Surrogate-model predictions

Formula & Symmetry & Case & Theory & Remark & Result \\
\hline
La0.5Y0.5Al0.25In0.75O3/BiScO3 on BaTiO3(001) & - & - & an ML model of a dielectric-dependent hybrid + SOC & this method failed a lab check & valence band lineup (first layer measured from the second layer) -0.79 eV \\
crystalline AlTa gate on a-ZrO$_{2}$ & - & - & ML-r2SCAN meta-GGA & a learned potential made the glass & unrelaxed work of separation 3.08 J m⁻² \\
Pmmn Ag3Sn(100) on 6H SiC(10-10) & - & - & ML-r2SCAN+rVV10 with HSE06 band edges & this method failed a lab check & n-type Schottky barrier 1.66 eV \\
gallium-tellurium-sulfur glass (42 at.% Ga, 38 at.% Te and 20 at.% S) & - & - & ML-r2SCAN+rVV10 & a learned potential made the glass & Young modulus 35.0 GPa \\
Nb$_{3}$Re$_{2}$AsO$_{9}$ & No. 148 & - & ML-r2SCAN meta-GGA & - & electronic dielectric constant 11.9 \\
SrPd2In & Pnma & - & ML-r2SCAN meta-GGA & - & ΔE$_{f}$ -0.68 eV per atom \\
La$_{2}$MoO$_{6}$ & No. 142 & Mo self-interstitial (Mo$_{\mathrm{i}}$) & ML-r2SCAN with HSE06 band edges & further charges may be stable & (+/0) level relative to the valence band maximum 3.09 eV \\
crystalline W$_{3}$HfC$_{4}$ gate on a-SiO$_{2}$ & - & - & ML-r2SCAN meta-GGA & a learned potential made the glass & unrelaxed work of separation 0.92 J m⁻² \\
Ba$_{2}$BiPdO$_{6}$ & No. 12 & - & ML-r2SCAN meta-GGA & without LO-TO splitting & highest-frequency Γ mode without LO–TO splitting 637 cm^-1 \\
Ba(N$_{3}$)$_{2}$ (barium azide) & No. 11 & H interstitial (H$_{\mathrm{i}}$) & ML-HSE06 hybrid DFT & further charges may be stable & (+/0) level relative to the valence band maximum 2.36 eV \\
YRh/silicon (001) interface, with W segregation & - & - & ML-r2SCAN meta-GGA & - & interfacial energy 0.09 J m⁻² \\
antimony-tellurium-selenium glass (10 at.% Sb, 44 at.% Te and 46 at.% Se) & - & - & ML-r2SCAN+D3 & a learned potential made the glass & energy of formation 0.03 eV per atom \\